Estimated by a model fitted to DFT

Within ML-HSE06, the first-neighbour pair formed by a single W atom replacing Hf and substitutional As on the O site in baddeleyite-type HfO2 is found to have a binding energy with pair and constituents neutral of 2.29 eV.
Within surrogate HSE06, the Ta_Ga substitutional defect as a nearest neighbour of Ge at a site normally held by Ga in wurtzite GaN [P63mc] is found to have a binding energy when E_F lies at the valence band's top of -0.88 eV.
Within estimated HSE06, a complex of N replacing a Si atom and a S_C substitution in 3C-SiC (remark: shallow levels aren't counted) is found to have a +2/+1 charge-state transition energy above the VBM of 1.3 eV.
A nearest-neighbor pair of an extra, interstitial beryllium atom and palladium at a silicon site in Si-I was studied in estimated HSE06 (remark: shallow levels aren't counted), where its transition level above valence band (0/-1) equals 0.91 eV.